Surrogate-model predictions

[ML-estimated HSE06] AlN, interstitial Cr with charge +2, wurtzite: energy barrier for diffusion (excluding formation) = 2.43 eV